Within ML-r²SCAN, a (010)-oriented surface of ScPt3 (space group No. 59) is found to have a surface energy of 1.98 J/m².
Within ML-r²SCAN, the interface between Ti5Sn3 and Ga2AsSb(001) is found to have an interface energy of 0.00 J/m².